Crystal; Theory; Remark; ΔE_form [eV atom⁻¹]
amorphous Si63La24Sr13 oxide; ML-r2SCAN+rVV10; a learned potential made the glass; -3.26
non-crystalline 63.7SiO₂–25Y₂O₃–11.2TiO₂ (mol%); ML-r2SCAN+rVV10; a learned potential made the glass; -3.37
amorphous Si71Ca20Fe9 oxide; ML-r2SCAN+rVV10; a learned potential made the glass; -3.00
non-crystalline Si₆₀B₃₅N₅ (2.505 g/cc); ML-r2SCAN+rVV10; a learned potential made the glass; 0.22
non-crystalline 65.8Ta₂O₅–15.4SiO₂–13.7TiO₂–5.1P₂O₅ (mol%); ML-r2SCAN+rVV10; a learned potential made the glass; -3.00
a-Co₇₃B₂₂Fe₅; ML-r²SCAN; a learned potential made the glass; 0.02
non-crystalline Ti₀.₄₂Ca₀.₃₃Y₀.₂₅O₀.₇₅₆N₀.₅₂₆; ML-r2SCAN+rVV10; a learned potential made the glass; -2.65
non-crystalline C₂₃Ta₃₃B₄₄ (2.362 g/cc); ML-r2SCAN+rVV10; a learned potential made the glass; -0.14
amorphous Sb39Zn35In26 oxide; ML-r2SCAN+rVV10; a learned potential made the glass; -1.66
non-crystalline 57.5B₂O₃–42.5SiO₂ (mol%); ML-r2SCAN+rVV10; a learned potential made the glass; -2.65
non-crystalline 47.1Al₂O₃–41.2SiO₂–11.8TiO₂ (mol%); ML-r2SCAN+rVV10; a learned potential made the glass; -3.12
non-crystalline 59.5GeO₂–26.6B₂O₃–13.9SiO₂ (mol%); ML-r2SCAN+rVV10; a learned potential made the glass; -2.17